# Values estimated by a neural network for real and hypothetical materials (not first-principles results)

According to ML-r2SCAN meta-GGA, hexagonal Y3Al (space group P63/mmc) has a total solar absorptance of an opaque surface of 46 %.
At the ML-r2SCAN meta-GGA level, cubic LuCd4Sn (space group F-43m) shows a total solar absorptance of an opaque surface of 25 %.
According to ML-r2SCAN+rVV10, orthorhombic Ni2PdTe (space group Cmcm) has a total solar absorptance of an opaque surface of 41 %.
At the ML-r2SCAN+rVV10 level, Ca2YAu3Bi4 (space group P-4m2) shows a total solar absorptance of an opaque surface of 47 %.
At the ML-r2SCAN meta-GGA level, monoclinic La5BiS4 (space group C2/m) shows a total solar absorptance of an opaque surface of 53 %.
At the ML-r2SCAN meta-GGA level, rhombohedral Sr3Pd2Zr2Si4 (space group R32) shows a total solar absorptance of an opaque surface of 53 %.
According to ML-r2SCAN meta-GGA, Ti2Ga2Si3 (space group Cmcm) has a total solar absorptance of an opaque surface of 42 %.
According to ML-r2SCAN meta-GGA, orthorhombic BaNi4Au6 (space group Pbam) has a total solar absorptance of an opaque surface of 40 %.